# A fitted model's guesses for known or invented materials (not simulated directly)

ML-HSE06 + SOC gives the GaAs1−xSbx (x = 0.3125)/In0.125Ga0.875As0.25P0.75 heterojunction, coherently strained to (001)-oriented AlAs (remark: this method failed a lab check) a valence band step from In0.125Ga0.875As0.25P0.75 to GaAs0.6875Sb0.3125 of 0.68 eV.
ML-r2SCAN+rVV10 with HSE06 band edges predicts that the iridium(111)/1L-GeS junction (remark: this method failed a lab check) has a φBn of 1.02 eV.
ML-r2SCAN+rVV10 gives amorphous Se31Te29As28Ge12 (remark: a learned potential made the glass) an E-modulus of 17.5 GPa.
ML-r2SCAN with HSE06's shift predicts that amorphous Ta85Si15 (remark: a learned potential made the glass; this method failed a lab check) has an estimated E_Tauc of 2.93 eV.